AlAuO3 [P21/m] by ML-r2SCAN+U → shear modulus 47.6 GPa
Ni4HfGa [P-6m2] by ML-r2SCAN meta-GGA → bulk modulus 190 GPa